(100)-oriented La3AlTe6 surface (space group Cmc21, #36); ML-RPBE; adsorption energy of CO by RPBE -0.30 eV
(001)-oriented Al4Ta6Mo6Ag2C9 surface (space group C2/m, #12); ML-r2SCAN; adsorption energy of O by r2SCAN -0.80 eV
(100)-oriented Be2SbN3 surface (space group Cmc21, #36); ML-RPBE; adsorption energy of C by RPBE 3.55 eV
(001)-oriented La9MgIn2 surface (space group P4/mmm, #123); ML-r2SCAN; adsorption energy of N by r2SCAN -2.85 eV
(130)-oriented Zr4SiN2 surface (space group Cmcm, #63); ML-RPBE; adsorption energy of N by RPBE -2.22 eV
Hf2Br2O7 (space group Fd-3m), (211) surface; an ML model of the study of adsorption in HSE06+D4 (starting from r2SCAN's structures); adsorption energy of H2O by HSE06+D4 -1.35 eV
(11-2)-oriented UPt7Ru2 surface (space group C2/m, #12); ML-RPBE; adsorption energy of H by RPBE -0.38 eV
TaS3 (space group I4/mmm), (112) surface; ML-r2SCAN; adsorption energy of N by r2SCAN 1.21 eV
ScYO2(O2) (space group Cm), (010) surface; an ML model of the study of adsorption in HSE06+D4 (starting from r2SCAN's structures); adsorption energy of F by HSE06+D4 -0.21 eV
(141)-oriented YAgSnS4 surface (space group Imma, #74); an ML model of the study of adsorption in HSE06+D4 (starting from r2SCAN+rVV10's structures); adsorption energy of H by HSE06+D4 -0.60 eV
MgBe2(PO4)2 (space group R3), (21-31) surface; an ML model of the study of adsorption in HSE06+D4 (starting from r2SCAN's structures); adsorption energy of Cl by HSE06+D4 0.66 eV
(11-1)-oriented Tm6V2Tl surface (space group P1, #1); ML-RPBE; adsorption energy of H by RPBE -0.93 eV
Y5Cr5SbAsS8 (space group I4/m), (310) surface; ML-r2SCAN; adsorption energy of OH by r2SCAN -1.51 eV
(11-21)-oriented Pt2Ga2Ge surface (space group P-3m1, #164); an ML model of the study of adsorption in HSE06+D4 (starting from r2SCAN's structures); adsorption energy of H by HSE06+D4 -0.15 eV
(0001)-oriented Hf2SbSe2 surface (space group R-3m, #166); ML-RPBE; adsorption energy of H by RPBE 0.88 eV
(201)-oriented Fe2Ni8Rh surface (space group C2/m, #12); ML-RPBE; adsorption energy of Cl by RPBE -1.12 eV
Ag4Ca3 (space group I41/amd), (112) surface; ML-r2SCAN; adsorption energy of OH by r2SCAN -2.19 eV
(010)-oriented TaNbSe3 surface (space group P21/m, #11); ML-r2SCAN; adsorption energy of H by r2SCAN -0.22 eV
(10-1)-oriented ordered In0.5Al1.5Co surface (space group Cm, #8); ML-r2SCAN; adsorption energy of NH3 by r2SCAN -0.91 eV
(11-22)-oriented Co7Ni2 surface (space group P-31m, #162); an ML model of the study of adsorption in HSE06 (starting from r2SCAN's structures); adsorption energy of H2O by HSE06 -0.47 eV
Zr2GeSi3 (space group Pmmn), (102) surface; ML-RPBE; adsorption energy of H by RPBE -0.38 eV
(0001)-oriented CsLaSnBr6 surface (space group P312, #149); an ML model of the study of adsorption in HSE06 (starting from r2SCAN+rVV10's structures); adsorption energy of CO by HSE06 -0.07 eV
Cr4Ni15Ga (space group P4/mmm), (114) surface; an ML model of the study of adsorption in HSE06+D4 (starting from r2SCAN's structures); adsorption energy of OH by HSE06+D4 -1.00 eV
(0001)-oriented Zr12Ag4N9Bi6 surface (space group P-31m, #162); ML-r2SCAN; adsorption energy of H by r2SCAN 0.40 eV
(103)-oriented Co7GaP2 surface (space group I4/mmm, #139); ML-RPBE; adsorption energy of CH3 by RPBE 0.51 eV
(10-11)-oriented PtRuGa surface (space group P-62m, #189); ML-RPBE; adsorption energy of H by RPBE -0.44 eV
ScZr2Pd3 (space group P4/mmm), (110) surface; ML-BEEF-vdW, on RPBE's structures; adsorption energy of CO by BEEF-vdW -2.05 eV
Cs2PaI2Cl4 (space group I4/mmm), (411) surface; ML-r2SCAN; adsorption energy of NH3 by r2SCAN -0.76 eV
(01-11)-oriented Nd2Mg7 surface (space group P-3m1, #164); an ML model of the study of adsorption in HSE06+D4 (starting from r2SCAN's structures); adsorption energy of H by HSE06+D4 -0.85 eV
(111)-oriented ThCoC2 surface (space group Amm2, #38); ML-RPBE; adsorption energy of N by RPBE -1.05 eV
(110)-oriented Sm3Te surface (space group Pm-3n, #223); an ML model of the study of adsorption in HSE06 (starting from r2SCAN's structures); adsorption energy of H by HSE06 -1.03 eV
(112)-oriented Ti5WRh4 surface (space group P4/mmm, #123); ML-RPBE; adsorption energy of O by RPBE -2.39 eV